A fitted model's guesses (not calculations)

CaY₂Pt (No. 63) by ML-r2SCAN => shear modulus 21 GPa
SrYScTe₄ (No. 10), (0 0 1) facet, from the bulk band edges by ML-HSE06 => ionisation energy 2.7 eV
crystalline Nb₃YN₄ gate electrode on a-SiO₂ by ML-r2SCAN (remark: a learned potential made the glass; this method failed a lab check) => effective work function (EWF) 3.4 eV
CaIr₄O₈ (No. 8), neutral oxygen monovacancy (V_O), O-rich conditions by ML-r2SCAN => defect formation energy 2.7 eV
Si(100) contacted by Ni₂Ga₃, with Ca segregation by ML-r2SCAN with HSE06 band edges (remark: this method failed a lab check) => electron injection barrier 0.4 eV
rubidium tantalate (RbTaO₃) (No. 12), tungsten at the tantalum position (W_Ta), at the defect's most favorable μ limit by ML-r2SCAN with HSE06 band edges (remark: further charges may be stable) => formation energy for E_F in the middle of the band gap -0.2 eV
Bi2S3 (C2/m), N on S's site, in the growth that favours it most by ML-r2SCAN+rVV10 with HSE06 band edges (remark: further charges may be stable) => formation energy for E_F in the middle of the band gap 3.0 eV
Rb₂ZnTe₂ (No. 72) by ML-r2SCAN+rVV10 (remark: without LO-TO splitting) => highest-frequency Γ mode without LO–TO splitting 182 cm⁻¹
CsKSiSe₂S (No. 12) by ML-r2SCAN => average electron effective mass 1.2 m₀
SrB₆P₂O₇ (No. 2) by ML-r2SCAN => average linear thermal expansivity at T = 300 K 6 ×10⁻⁶ K⁻¹
cubic ZnGa₂O₄(111)/orthorhombic BaMgF₄(010) heterojunction by ML-r2SCAN+rVV10 with HSE06 band edges => valence band offset ΔE_v (positive if lower in BaMgF₄) 3.5 eV
Co(0001)/TiO2-terminated BaTiO₃(001) (cubic perovskite type) by ML-r2SCAN+rVV10 with HSE06 band edges => electron injection barrier 0.1 eV
Ca₂CoZnC (No. 123) by ML-r2SCAN => plasma frequency ω_p 3.2 eV
La(001)/BeAl₂O₄(100) (olivine type) by ML-r2SCAN+rVV10 (remark: this method failed a lab check) => reversible work per unit area to separate the interface into two free surfaces 2.0 J m-2
CaAl₂F₈ (No. 15) by ML-r2SCAN => estimated VBM–CBM gap 7.7 eV
TiTe₂–ML MoSSe (S side down) interface by ML-r2SCAN+rVV10 => work per unit area to rigidly separate the interface 0.3 J m-2